Estimated by a model fitted to DFT

cubic diamond (C), nearest-neighbor pair of a K interstitial and substitutional N on the C sublattice by estimated HSE06 (remark: shallow levels aren't counted) -> +2/+1 level relative to the VBM 1.53 eV
Hf0.5Zr0.5O2 in hafnia's polar orthorhombic form, with Hf and Zr in alternate (001) planes, nearest-neighbor pair of tantalum at a zirconium site and potassium at a zirconium site by ML-predicted HSE06 -> binding energy with pair and constituents neutral 4.05 eV
quartz-type GeO2, extra C atom between lattice sites next to Y at a site normally held by Ge by ML-HSE06 (remark: shallow levels aren't counted) -> +3/+2 level below the conduction band minimum 5.16 eV
zinc-blende GaAs, first-neighbour pair formed by one H atom in an interstitial position and a single C atom replacing As by ML-HSE06 -> complex binding energy, C_As(-1) + H_i(+1) → C_As–H_i(0) 1.36 eV
diamond-cubic Ge (space group Fd-3m), nearest-neighbor pair of an extra, interstitial manganese atom and a nitrogen atom occupying a germanium site by ML-HSE06 (remark: shallow levels aren't counted) -> +1/0 thermodynamic level (from VBM) 0.27 eV
bulk 2H-WSe2, Hf_int(0) by ML-predicted r2SCAN -> migration enthalpy 1.72 eV
monoclinic HfO2, one Ag atom in place of a host Hf atom as a nearest neighbour of one Mg atom in place of a host Hf atom by surrogate HSE06 -> binding energy (positive if they attract) (Ag_Hf(-1) + Mg_Hf(-1) → Ag_Hf–Mg_Hf(-2)) 1.02 eV
Cu2O, interstitial Ge atom in the 0 charge state, cuprite by ML-r2SCAN -> kinetic barrier to long-range diffusion 0.43 eV
wurtzite GaN (space group P63mc), K substituting for Ga and substitutional Be on the Ga site on neighbouring sites by surrogate HSE06 -> binding energy when E_F lies at mid-gap 0.22 eV
SiGe, ordered as zinc blende (the real alloy is random), In atom occupying a Si site beside Ga replacing a Si atom by ML-HSE06 -> fixed-charge binding energy (q = -1) -0.08 eV
cubic CaF2, Mg on Ca's site next to Mg on Ca's site by ML-HSE06 (remark: shallow levels aren't counted) -> transition level above valence band (0/-1) 9.15 eV
zinc-blende ZnS, +3 state of F substituting S and migrating via a S vacancy by ML-estimated r2SCAN -> activation energy for migration 1.72 eV